# Output of a DFT surrogate for possibly hypothetical materials (not simulated directly)

Q: What does ML-PBEsol give for SnCs4Ge8 [Pmn2_1]?
A: The bulk modulus B_0 is 13.6 GPa.

Q: What does ML-r2SCAN with HSE06 band edges give for Si_Al in AlCuGeSe4 [I-4] (remark: further charges may be stable)?
A: The ε(+/0) − E_v is 1.74 eV.

Q: What does ML-r2SCAN with HSE06 band edges give for Al_Si in carborundum [P6_3mc] (remark: further charges may be stable)?
A: The ε(0/−) − E_v is 0.34 eV.

Task: estimate the ML-HSE06 result for TaDyCa2O6 [P2_1].
Answer: high-frequency dielectric constant 3.78

Q: What does ML-r²SCAN give for the (201) surface of Mg(IO3)2 [Pa-3] (from the bulk band edges)?
A: The ionization potential is 7.75 eV.

Task: estimate the ML-HSE06+SOC result for Sn0.03125Ge0.96875/Ge, (001) orientation, at the in-plane lattice constant of Si0.65625Ge0.34375 (remark: this method failed a lab check).
Answer: CBM of Ge relative to Ge0.96875Sn0.03125 0.03 eV

Q: What does ML-r²SCAN give for Pd5In3 on AlN(000-1)?
A: The energy per unit interface area is 2.16 J m⁻².

Q: What does ML-r2SCAN+rVV10 with HSE06 band edges give for Pmmn Cu3Al(100) on P-4m2 AlGaAs2(112) [zincblende (110)] (remark: this method failed a lab check)?
A: The E_c − E_F at the interface is 0.78 eV.

Task: estimate the ML-r2SCAN+rVV10 result for Ti5In2 [C2/m].
Answer: modulus of elasticity in shear 53 GPa

Task: estimate the ML-HSE06 result for trinickel diarsenide [Ibam].
Answer: estimated band-gap energy 0.00 eV

Task: estimate the ML-HSE06 result for the (212) surface of KDyF4 [P4/mmm] (from the bulk band edges) (remark: 4f levels left out).
Answer: ionization potential 9.46 eV

Task: estimate the ML-r2SCAN with HSE06 band edges result for N_O in Au2BaO4 [I4_1/a] (remark: further charges may be stable).
Answer: ε(+/0) − E_v 0.39 eV